Estimated by a model fitted to DFT

compound & method & remark & work of separation [J m⁻²] \\
\hline
cubic TiTc(100) on top of cubic GaAs(100) & ML-predicted r²SCAN+rVV10 & this method failed a lab check: work of separation & 3.3 \\
cubic CoSi$_2$(110) on top of tetragonal BiOBr(001) & ML-predicted r²SCAN+rVV10 & this method failed a lab check: work of separation & 0.3 \\
P-6m2 MoC(10-10) on P-3m1 Pr2O2Se(01-11) & ML-predicted r²SCAN+rVV10 & this method failed a lab check: work of separation & 1.4 \\
monoclinic CoGe(001) on top of orthorhombic SrNbO$_3$(101) & ML-predicted r²SCAN+rVV10 & - & 2.9 \\
TiO$_2$(110) [P4$_2$/mnm] on top of cubic BaZrO$_3$(110) & ML-predicted r²SCAN+rVV10 & - & 1 \\
cubic Fe$_4$N(110) on top of cubic Mo(111) & ML-predicted r²SCAN+rVV10 & - & 4.9 \\
orthorhombic BaPd(010) on top of cubic YbPd(110) & ML-predicted r²SCAN+rVV10 & - & 1.4 \\
trigonal PdTe$_2$(0001) on top of SiO$_2$(001) [P4$_1$2$_1$2] & ML-predicted r²SCAN+rVV10 & this method failed a lab check: work of separation & 0.8 \\
cubic SrMg(110) on top of tetragonal Hf$_3$Ge$_2$(110) & ML-predicted r²SCAN+rVV10 & - & 2.4 \\
orthorhombic HfSi$_2$(010) on top of orthorhombic Cu$_3$Ge(001) & ML-predicted r²SCAN+rVV10 & - & 2.9 \\
Fd-3m LuRh2(110) on I-4 Cu2ZnSnS4(001) & ML-predicted r²SCAN+rVV10 & this method failed a lab check: work of separation & 2.6 \\
hexagonal Ti$_2$GaC(0001) on top of monoclinic SrBiO$_3$(011) & ML-predicted r²SCAN+rVV10 & this method failed a lab check: work of separation & 4.7 \\
Fm-3m Ir(111) on I4/mmm NbPd3(101) & ML-predicted r²SCAN+rVV10 & - & 5.5 \\
La(001) on LaScO3(001) (orthorhombic perovskite structure) & ML-predicted r²SCAN+rVV10 & this method failed a lab check: a work of adhesion's change between two substrates & 1.4 \\
hexagonal Ru(10-10) on top of tetragonal ZnGeP$_2$(100) & ML-predicted r²SCAN+rVV10 & this method failed a lab check: work of separation & 3 \\
tetragonal TlInSe$_2$(211) on top of cubic PbS(100) & ML-predicted r²SCAN+rVV10 & - & 0.4 \\
tetragonal AgAlTe$_2$(101) on top of cubic GeTe(111) & ML-predicted r²SCAN+rVV10 & - & 0.5 \\
cubic Pt(111) on top of hexagonal Ta$_3$AlC$_2$(0001) & ML-predicted r²SCAN+rVV10 & - & 5.8 \\
TaN(11-20) [P-6m2] on top of cubic Al(111) & ML-predicted r²SCAN+rVV10 & - & 3.3 \\
W(110) on BaWO4(101) (scheelite structure) & ML-predicted r²SCAN+rVV10 & this method failed a lab check: a work of adhesion's change between two substrates & 0.6 \\
cubic Ag(111) on top of orthorhombic Cs$_2$P$_3$(111) & ML-predicted r²SCAN+rVV10 & this method failed a lab check: work of separation & 0.5 \\
cubic SrMg(110) on top of orthorhombic BaTiO$_3$(100) & ML-predicted r²SCAN+rVV10 & this method failed a lab check: work of separation & 1.8 \\
Cmcm HfSi2(021) on P-43m Cu3NbSe4(110) & ML-predicted r²SCAN+rVV10 & this method failed a lab check: work of separation & 1.1 \\
Pm-3m RuAl(110) on I4/m Ti4O5(101) & ML-predicted r²SCAN+rVV10 & - & 4.2 \\
hexagonal Ni$_3$N(10-11) on top of cubic PaN(111) & ML-predicted r²SCAN+rVV10 & - & 4.7 \\
P-6m2 NbN(10-12) on Cmcm ZrGe2(010) & ML-predicted r²SCAN+rVV10 & - & 3.8 \\
Fd-3m Si(100) on P-4m2 HgCdTe2(100) [zincblende (110)] & ML-predicted r²SCAN+rVV10 & - & 1.3 \\
cubic Li(100) on top of monoclinic LaVO$_4$(010) & ML-predicted r²SCAN+rVV10 & this method failed a lab check: work of separation & 1.4 \\
Pm-3m AuZn(110) on Fm-3m TaN(100) & ML-predicted r²SCAN+rVV10 & - & 2.1 \\
orthorhombic CaBr$_2$(110) on top of rhombohedral KLaTe$_2$(01-12) & ML-predicted r²SCAN+rVV10 & - & 0.5 \\
Fm-3m RbF(100) on R-3m NaErS2(0001) & ML-predicted r²SCAN+rVV10 & - & 0.5 \\
Pmmn Cu3Al(100) on I4/mmm Pt2Si(112) & ML-predicted r²SCAN+rVV10 & - & 3.1 \\